Machine-learning estimates, not calculations

surrogate r²SCAN+rVV10 gives a Mo₃Ga (110) (Pm-3n)/LiF (100) (Fm-3m) junction (remark: this method failed a lab check: work of separation) an ideal work of separation (W_sep) of 0.9 J/m2. surrogate r²SCAN+rVV10 gives a Sc₃InN (100) (Pm-3m)/Ta₂Se₃ (10-1) (P2₁/m) junction an ideal work of separation (W_sep) of 1.5 J/m2. surrogate r²SCAN+rVV10 gives a Ni₃Si (110) (Pm-3m)/PbS (110) (Fm-3m) junction (remark: this method failed a lab check: work of separation) an ideal work of separation (W_sep) of 2.2 J/m2. surrogate r²SCAN+rVV10 predicts that a Pt₃Ge₂ (001) (Pnma)/Cd₂GeAs₄ (100) (Pnma) junction (remark: this method failed a lab check: work of separation) has an ideal work of separation (W_sep) of 1.2 J/m2.